Values estimated by a neural network for possibly hypothetical materials (not first-principles results):

ML-r2SCAN on a learned potential's paths gives Sr vacancy hopping in ZnSr3 in No. 123 (path: the easiest) a diffusion barrier of 0.3 eV. ML-RPBE gives a (10-10)-oriented surface of WP in No. 186 an adsorption energy of atomic nitrogen at the GGA-RPBE level of -0.5 eV. ML-r2SCAN+rVV10 gives K2MgSnSe4 in No. 121 a shear modulus G of 16 GPa. ML-r2SCAN predicts that Rb3TaH8 in No. 15 has a hole eff. mass of 8 m_e. ML-r2SCAN+rVV10 predicts that Ia-3 Sc2O3(110) on I-4 Cu2ZnGeTe4(001) (remark: this method failed a lab check) has an ideal work of separation of 0.8 J/m^2. ML-r2SCAN+rVV10 gives the Mo(110)/Sr-terminated SrSnO3(010) interface (remark: this method failed a lab check) an ideal work of separation of 1.1 J/m^2. ML-r2SCAN+rVV10 gives MgAl2O4(100) (Fd-3m)/HfIr3(110) (Pm-3m) (remark: this method failed a lab check) an ideal work of separation of 2.9 J/m^2. ML-r2SCAN+rVV10 predicts that ordered K2HgIn0.25Al0.75As2 in No. 16 has a K0 of 30 GPa. ML-r2SCAN predicts that BaSrTmC5O15 in No. 127 has a shear modulus G of 23 GPa. ML-r2SCAN+rVV10 predicts that monolayer α-In2Se3 (octahedral In down) on In(101) has an unrelaxed W_sep of 0.5 J/m^2. ML-HSE06 gives a neutral O vacancy in Lu2GeO5 in No. 14 (O-rich conditions) a formation enthalpy of 3.4 eV. ML-r2SCAN+rVV10 with HSE06 band edges predicts that the CsF(100) (Fm-3m)/BeSe(110) (F-43m) interface has a valence band offset ΔEv (positive if lower in BeSe) of -0.3 eV.